Estimates for ideal, clean interfaces

tetragonal Ba₃In₂O₆(001)/orthorhombic Sb₂Se₃(101) interface by surrogate r2SCAN+rVV10 → ideal work of separation (W_sep) 0.28 J/m2
Ag(001) on NaTaO3(001) (orthorhombic perovskite structure) by surrogate r2SCAN+rVV10 (remark: this method failed a lab check: a work of adhesion's change between two substrates) → separation work 0.65 J/m2
cubic PdSb₂(110)/cubic BAs(110) interface by surrogate r2SCAN+rVV10 (remark: this method failed a lab check: work of separation) → ideal work of separation (W_sep) 1.54 J/m2
Pnma InSbS3(001) on Imm2 SrSi6N8(010) by surrogate r2SCAN+rVV10 → ideal work of separation (W_sep) 0.86 J/m2
hexagonal Hf₅Si₃(0001)/cubic Co₂MnAl(111) interface by surrogate r2SCAN+rVV10 → ideal work of separation (W_sep) 4.56 J/m2
hexagonal Sr(101̄0)/trigonal InSiTe₃(0001) interface by surrogate r2SCAN+rVV10 (remark: this method failed a lab check: work of separation) → ideal work of separation (W_sep) 1.41 J/m2
orthorhombic FeAs₂(010)/trigonal BaZnO₂(0001) interface by surrogate r2SCAN+rVV10 → ideal work of separation (W_sep) 0.94 J/m2
orthorhombic IrGe(001)/tetragonal K₂PtCl₄(100) interface by surrogate r2SCAN+rVV10 (remark: this method failed a lab check: work of separation) → ideal work of separation (W_sep) 0.35 J/m2
tetragonal Ti₅Se₄(100)/cubic Rb₂Se(110) interface by surrogate r2SCAN+rVV10 (remark: this method failed a lab check: work of separation) → ideal work of separation (W_sep) 0.56 J/m2
hexagonal Ti₂GaN(0001)/monoclinic TaSe₃(101̄) interface by surrogate r2SCAN+rVV10 → ideal work of separation (W_sep) 2.63 J/m2
hexagonal Co(101̄1)/cubic Cu(111) interface by surrogate r2SCAN+rVV10 → ideal work of separation (W_sep) 3.87 J/m2
Pnnm CrB4(101) on Fm-3m Ir(100) by surrogate r2SCAN+rVV10 → ideal work of separation (W_sep) 5.11 J/m2
tetragonal ZrS(001)/rhombohedral CrGeTe₃(0001) interface by surrogate r2SCAN+rVV10 (remark: this method failed a lab check: work of separation) → ideal work of separation (W_sep) 0.43 J/m2
hexagonal V₂AlC(101̄0)/cubic LuRh₂(110) interface by surrogate r2SCAN+rVV10 → ideal work of separation (W_sep) 3.14 J/m2
cubic Ge(110)/orthorhombic OsP₂(010) interface by surrogate r2SCAN+rVV10 → ideal work of separation (W_sep) 1.87 J/m2
hexagonal TiB₂(101̄2)/cubic CsPbBr₃(100) interface by surrogate r2SCAN+rVV10 (remark: this method failed a lab check: work of separation) → ideal work of separation (W_sep) 1.78 J/m2
cubic Pd(100)/orthorhombic Ni₂Si(001) interface by surrogate r2SCAN+rVV10 → ideal work of separation (W_sep) 4.3 J/m2
hexagonal TaB₂(101̄2)/trigonal ZrS₂(0001) interface by surrogate r2SCAN+rVV10 (remark: this method failed a lab check: work of separation) → ideal work of separation (W_sep) 1.32 J/m2
Na(110)/MoN-terminated MoN(112̄0) (δ-MoN type) interface by surrogate r2SCAN+rVV10 (remark: this method has passed no lab check, and failed one on pairs that react) → separation work 1.23 J/m2
orthorhombic ZrSi₂(001)/hexagonal Hf(101̄1) interface by surrogate r2SCAN+rVV10 → ideal work of separation (W_sep) 3.99 J/m2
cubic ZrW₂(100)/hexagonal TiSe(101̄0) interface by surrogate r2SCAN+rVV10 → ideal work of separation (W_sep) 2.98 J/m2
I41/amd BaCu2O2(112) on Pnnm InS(010) by surrogate r2SCAN+rVV10 → ideal work of separation (W_sep) 0.98 J/m2
orthorhombic HfTe₅(010)/orthorhombic YSi(001) interface by surrogate r2SCAN+rVV10 → ideal work of separation (W_sep) 0.96 J/m2
cubic LiZn(100)/rhombohedral Y₂C(0001) interface by surrogate r2SCAN+rVV10 → ideal work of separation (W_sep) 1.74 J/m2